Estimates, from a fitted model

# ML-estimated volume per atom [Å³]; ML-estimated enthalpy of formation from the elements [eV/atom]; ML-estimated incompressibility [GPa]
AlCs2F6Li, 16.54 -3.49 30
CrI2K2O12Ta, 15.78 -1.46 34
LiGa0.19In0.81Te2, 31.4 -0.70 28
Cu2.214Zn0.8415Bi0.0935Sn1.019Se4, 23.2 -0.46 59
B2IrW2, 11.09 -0.35 370
C4Se0.99S0.01O2, 15.26 -0.14 11
K3AgSb4C4S4, 25.5 -0.18 18
CuH9NOS7, 12.83 -0.32 18
Ga4FeO7, 10.99 -2.12 190
As2Au4Nd, 19.72 -0.46 90
Ni5O24PbSe6, 12.59 -1.00 64
CaSm3Al9Co6Si11, 15.80 -0.55 120
CoZn3 (I4/mmm, no. 139), 13.23 -0.12 120
AsMgO9SrV2, 13.01 -2.54 75
EuLa2, 42.1 -0.04 19
SrRbAlO3, 16.38 -3.00 75
SnAs4Hg6Cl6, 25.9 -0.56 31
Bi1.9Er0.1Se3, 28.3 -0.37 41
Cl28La3Sc10Sr3, 25.4 -2.29 32
NiH4C6SO2Cl0.8F1.2, 12.60 -0.50 17
CsNb2PS10, 25.1 -0.83 18
H7C6Cl3O, 12.25 -0.22 9
Sn0.1495Ge0.8475Se, 24.0 -0.30 34
RbB9H5CO5, 11.53 -1.21 23